Output of a DFT surrogate for materials that may not exist (not first-principles results):

ML-r2SCAN+rVV10 with HSE06 band edges gives the point defect Si_B in B2 Ba1 Te4 (space group Cc, no. 9) (growth conditions giving the lowest defect formation energy) (remark: further charges may be stable) a defect formation energy ΔHD,q (q = +1, EF = EV) of 0.4 eV.
ML-r2SCAN+rVV10 with HSE06 band edges gives the point defect Sn_In in Ag2 In2 Se3 Te1 (space group C2, no. 5) (growth conditions giving the lowest defect formation energy) (remark: further charges may be stable) a defect formation energy ΔHD,q (q = +1, EF = EV) of -0.2 eV.